SnAg12Zn6 [R-3] / ML-r2SCAN meta-GGA / plasma frequency ωp 5.93 eV
Cu4CoAu [P4/mcc, No. 124] / ML-r2SCAN meta-GGA / plasma frequency ωp 5.00 eV
La2Pd4Ti3Al [P-4m2] / ML-r2SCAN meta-GGA / plasma frequency ωp 2.50 eV
Y2Fe3Si6 [P-3m1, No. 164] / ML-r2SCAN, from the Fermi surface / average plasma frequency 2.43 eV
ZrNi2 [Cmcm] / ML-r2SCAN meta-GGA / plasma frequency ωp 3.65 eV
SrMnNbIn [F-43m, No. 216] / ML-r2SCAN meta-GGA / plasma frequency ωp 3.60 eV
Sc6Si2Ag5AuSe6 [Immm, No. 71] / ML-r2SCAN meta-GGA / plasma frequency ωp 2.05 eV
MnFeSn2 [Immm, No. 71] / ML-r2SCAN meta-GGA / plasma frequency ωp 3.66 eV